Estimated by a model fitted to DFT

We ran surrogate r2SCAN on Sb on interstitial sites in the +2 charge state in zinc-blende CdTe and found that its diffusion barrier is 0.79 eV.
When the 0 state of interstitial Mn in rock-salt MgO is calculated with ML-estimated HSE06, the activation energy for migration is 0.25 eV.
When W(Ga) diffusing via V(Ga) carrying total charge -2 in zinc-blende GaSb is calculated with ML-predicted HSE06, the migration barrier is 2.02 eV.
We ran surrogate r2SCAN on C-site W with an adjacent C vacancy carrying total charge -1 in SiC (3C) and found that its migration barrier is 4.14 eV.
We ran ML-r2SCAN on vanadium migration by the interstitial mechanism in ZrO2 [P42/nmc] (tetragonal, charge +2) and found that its migration barrier is 2.35 eV.
When C_W + V_W complex in W [Im-3m] (bcc) is calculated with ML-estimated r2SCAN, the hopping barrier for long-range diffusion is 1.87 eV.
When Mn_int in charge state +1 in Si2N2O (orthorhombic) is calculated with estimated r2SCAN, the diffusion barrier is 0.34 eV.
When Pd in interstitial configuration, q = +2 in rutile GeO2 is calculated with estimated HSE06, the energy barrier for diffusion (excluding formation) is 0.93 eV.
We ran ML-HSE06 on sodium migration by the vacancy mechanism in La2O3 [P-3m1] (hexagonal, on La's site, paired with a vacancy of La, charge -5) and found that its hopping barrier for long-range diffusion is 1.66 eV.
When interstitially diffusing F with charge -1 in anatase TiO2 is calculated with estimated HSE06, the migration energy is 0.53 eV.
When Br_O with a neighbouring V_O with charge +1 in Al2O3 (θ-phase) is calculated with surrogate HSE06, the migration barrier is 4.35 eV.
We ran estimated r2SCAN on vacancy-assisted Ga on N sites (with V_N) in rock-salt ZrN and found that its rate-limiting migration barrier is 3.85 eV.
We ran estimated HSE06 on Mn_Hf + V_Hf complex, q = -1 in HfO2 [Pca21] (polar orthorhombic) and found that its migration enthalpy is 2.92 eV.
When Hf in interstitial configuration with charge +2 in BAs [F-43m] (zinc-blende) is calculated with estimated r2SCAN, the hopping barrier for long-range diffusion is 2.42 eV.
We ran surrogate r2SCAN on the +3 state of Ti_i in germanium and found that its activation energy for migration is 1.21 eV.
When Ru migration by the interstitial mechanism in Cu2O [Pn-3m] (cuprite, charge 0) is calculated with ML-HSE06, the rate-limiting migration barrier is 1.12 eV.